At the ML-r2SCAN level, Ni2PtSc in Fmmm shows a predicted energy band gap of 0.00 eV.